compound  space group  method  result
Li6SeO6  R-3  ML-HSE06  electronic contribution to the dielectric constant 2.89
Ga2PS7H3  #12  ML-r²SCAN  electronic contribution to the dielectric constant 4.11
Sc2ZnSe4  #121  ML-r²SCAN  electronic contribution to the dielectric constant 6.55
La2Fe2S5  Cmc21  ML-r²SCAN  electronic contribution to the dielectric constant 9.2
LaSrO2I  #63  ML-HSE06  electronic contribution to the dielectric constant 3.79
AgY2KO4  #164  ML-r²SCAN  high-frequency dielectric constant ε∞ (r2SCAN) 3.88
AlNa6F12  #148  ML-HSE06  electronic contribution to the dielectric constant 1.96
HfCe2Se5  #62  ML-PBEsol+U  electronic contribution to the dielectric constant 10.1
CaY6AgO5F11  C222  ML-r²SCAN  electronic contribution to the dielectric constant 2.94
NbK3O3S  #11  ML-r²SCAN  high-frequency dielectric constant ε∞ (r2SCAN) 2.85
SrAl2S4 (strontium thioaluminate)  #97  ML-HSE06  electronic contribution to the dielectric constant 4.19
Ba2ThAg2Se3S2  Pm  ML-r²SCAN  high-frequency dielectric constant ε∞ (r2SCAN) 6.41
K3VO(PtO3)(O2)2  Cm  ML-r²SCAN  electronic contribution to the dielectric constant 3.32
SrPtS2O8  #12  ML-HSE06  electronic contribution to the dielectric constant 2.68
Ba3SrS4  P4/mmm  ML-HSE06  electronic contribution to the dielectric constant 4.26
Cu6MoO8  Pm-3  ML-HSE06, on the structure from r²SCAN+U  electronic contribution to the dielectric constant 6.09
MoW2S6  #156  ML-HSE06  electronic contribution to the dielectric constant 10.4
Al2HgGe2O6  #162  ML-HSE06  electronic contribution to the dielectric constant 3.50
Pb8PdBa7O24  #99  ML-r²SCANh  electronic contribution to the dielectric constant 5.64
Sr2TiZrO6  Fm-3m  ML-HSE06  electronic contribution to the dielectric constant 4.48
Ba3Lu2SO9  P-3m1  ML-r²SCAN  electronic contribution to the dielectric constant 4.06
Cr2Ba3O9  #167  ML-HSE06, on the structure from r²SCAN  ε∞ (HSE06) 3.87
W3V3Sc3Hf5Cs4O33  #166  ML-r²SCAN+U and HSE06  electronic contribution to the dielectric constant 3.33
Fe3Mn3Te2O16  #2  ML-HSE06, on the structure from r²SCAN+U  electronic contribution to the dielectric constant 5.13
BRhO3  #148  ML-HSE06  electronic contribution to the dielectric constant 5.35
Sc2In2TePbS8  P21212  ML-r²SCAN and HSE06  electronic contribution to the dielectric constant 7.91
MgLi6Te4  #227  ML-r²SCAN  high-frequency dielectric constant ε∞ (r2SCAN) 4.62
Ba2CoO6H6  #14  ML-HSE06  electronic contribution to the dielectric constant 3.00
RbTiO10Br3  #4  ML-r²SCAN  electronic contribution to the dielectric constant 3.24
LuYO3  #62  ML-r²SCANh  electronic contribution to the dielectric constant 3.93
Cr3Ca5O13  #1  ML-HSE06, on the structure from r²SCAN  ε∞ (HSE06) 3.72
Fe2BaON2  #59  ML-r²SCAN and HSE06  electronic contribution to the dielectric constant 7.14